Surrogate-model predictions

Q: What does ML-predicted r²SCAN+rVV10 give for P63/mmc Ti3SiC2(10-12) on Fm-3m NaI(100) (remark: this method failed a lab check: work of separation)?
A: The W_sep is 0.45 J m-2.

Task: estimate the ML-predicted r²SCAN+rVV10 result for tetragonal BaTiO3(100)/tetragonal CdZnTe2(001) [zincblende (100)].
Answer: W_sep 0.67 J m-2

Task: estimate the ML-predicted r²SCAN+rVV10 result for Zr(0001) on YF3(010) (β-YF3 structure) (remark: this method failed a lab check: a work of adhesion's change between two substrates).
Answer: W_sep 0.79 J m-2

Task: estimate the ML-predicted r²SCAN+rVV10 result for rock-salt ThGe(100)/tetragonal Sr4As2O(101) (remark: this method failed a lab check: work of separation).
Answer: W_sep 0.85 J m-2

Q: What does ML-predicted r²SCAN+rVV10 give for monoclinic TaAs2(20-1)/cubic FeNi3(110)?
A: The W_sep is 3.34 J m-2.

Q: What does ML-predicted r²SCAN+rVV10 give for enargite-type Cu3PSe4(010)/scheelite-type CaWO4(101)?
A: The W_sep is 0.45 J m-2.

Task: estimate the ML-predicted r²SCAN+rVV10 result for Cmce Ga(111) on Pm-3m NiAl(110).
Answer: W_sep 2.29 J m-2

Q: What does ML-predicted r²SCAN+rVV10 give for hexagonal Nd(0001)/tetragonal CuBSe2(101) (remark: this method failed a lab check: work of separation)?
A: The W_sep is 2.12 J m-2.

Q: What does ML-predicted r²SCAN+rVV10 give for D0a Cu3Al(001)/cubic Ca(110)?
A: The W_sep is 1.94 J m-2.

Task: estimate the ML-predicted r²SCAN+rVV10 result for Fm-3m Co2FeAl(110) on R-3m B(11-20) (remark: this method failed a lab check: work of separation).
Answer: W_sep 3.51 J m-2

Task: estimate the ML-predicted r²SCAN+rVV10 result for cubic SrMg(100)/cubic ScAs(100).
Answer: W_sep 1.17 J m-2

Task: estimate the ML-predicted r²SCAN+rVV10 result for the interface between Sc(0001) and rutile-structured SiO2(110) (remark: this method failed a lab check: a work of adhesion's change between two substrates).
Answer: W_sep 2.63 J m-2

Q: What does ML-predicted r²SCAN+rVV10 give for hexagonal Pt2Ge(10-10)/orthorhombic AlInN2(010) [wurtzite (10-10)] (remark: this method failed a lab check: work of separation)?
A: The W_sep is 2.43 J m-2.

Task: estimate the ML-predicted r²SCAN+rVV10 result for hexagonal Hf3Al3C5(0001)/calcium ferrite-type SrIn2O4(100) (remark: this method failed a lab check: work of separation).
Answer: W_sep 3.43 J m-2

Q: What does ML-predicted r²SCAN+rVV10 give for hexagonal NbAu2(11-20)/cubic Ge(100) (remark: this method failed a lab check: work of separation)?
A: The W_sep is 2.27 J m-2.

Task: estimate the ML-predicted r²SCAN+rVV10 result for orthorhombic PtSi(101)/C49 ZrSi2(021).
Answer: W_sep 2.87 J m-2

Task: estimate the ML-predicted r²SCAN+rVV10 result for Pm-3m YbPd(110) on P3221 SiO2(01-11) (remark: this method failed a lab check: work of separation).
Answer: W_sep 2.24 J m-2

Task: estimate the ML-predicted r²SCAN+rVV10 result for rhombohedral PtTe(0001)/orthorhombic Sr2Ta2O7(010) (remark: this method failed a lab check: work of separation).
Answer: W_sep 0.36 J m-2

Task: estimate the ML-predicted r²SCAN+rVV10 result for D019 Ti3Al(20-21)/palmierite-type Ba3P2O8(01-15) (remark: this method failed a lab check: work of separation).
Answer: W_sep 1.64 J m-2

Task: estimate the ML-predicted r²SCAN+rVV10 result for rhombohedral HgIn(10-14)/cubic PrH2(110).
Answer: W_sep 1.46 J m-2

Task: estimate the ML-predicted r²SCAN+rVV10 result for P4/mmm CoPt(100) on P213 ZrOS(110) (remark: this method failed a lab check: work of separation).
Answer: W_sep 1.78 J m-2

Q: What does ML-predicted r²SCAN+rVV10 give for cubic K2PtCl6(110)/trigonal La2O3(0001)?
A: The W_sep is 0.44 J m-2.

Task: estimate the ML-predicted r²SCAN+rVV10 result for cubic ZrO2(111)/trigonal MgO2H2(0001).
Answer: W_sep 0.49 J m-2

Q: What does ML-predicted r²SCAN+rVV10 give for 3C-Ag(100)/hexagonal NbB2(11-20)?
A: The W_sep is 2.44 J m-2.

Task: estimate the ML-predicted r²SCAN+rVV10 result for CoAl(110) on CaO(110) (rock salt structure) (remark: this method failed a lab check: a work of adhesion's change between two substrates).
Answer: W_sep 1.52 J m-2

Q: What does ML-predicted r²SCAN+rVV10 give for rhombohedral Ni3S2(10-11)/InSe(0001) [P63/mmc] (remark: this method failed a lab check: work of separation)?
A: The W_sep is 0.44 J m-2.

Q: What does ML-predicted r²SCAN+rVV10 give for P42/mnm MgSb2O6(100) on P213 OsSi(100)?
A: The W_sep is 2.87 J m-2.

Q: What does ML-predicted r²SCAN+rVV10 give for Cmcm BaZnOS(011) on P-6m2 InSe(0001)?
A: The W_sep is 0.35 J m-2.

Task: estimate the ML-predicted r²SCAN+rVV10 result for tetragonal Ni3P(101)/tetragonal CuAl2(110).
Answer: W_sep 3.42 J m-2

Q: What does ML-predicted r²SCAN+rVV10 give for cementite-type Cr3C(001)/hexagonal Ru(10-10)?
A: The W_sep is 6.06 J m-2.

Q: What does ML-predicted r²SCAN+rVV10 give for trigonal Tm2O2S(0001)/rhombohedral RbTbSe2(0001)?
A: The W_sep is 0.23 J m-2.

Task: estimate the ML-predicted r²SCAN+rVV10 result for hexagonal close-packed Lu(0001)/B1 MgO(100) (remark: this method failed a lab check: work of separation).
Answer: W_sep 1.12 J m-2